amorphous Al2O3–SiO2–Ta2O5–TiO2 (38.3 mol% Al2O3, 39.1 mol% SiO2, 12 mol% Ta2O5, 10.5 mol% TiO2) | ML-hybrid DFT (HSE06) (remark: a learned potential made the glass) | predicted band gap including tail states 4.65 eV
MgSe(100) (Fm-3m)/SrSiO3(100) (C2/c) stack, lattice match 3 | ML-r2SCAN+rVV10 with HSE06 band edges | valence band offset (MgSe relative to SrSiO3) 2.98 eV
PbVO2(PO4) [P21/c] | ML-DFT (r2SCAN) | E_form -2.32 eV per atom
Cd2SbP3 (011) surface [Iba2, #45] | ML-r2SCAN+rVV10 | E_surf 0.68 J/m²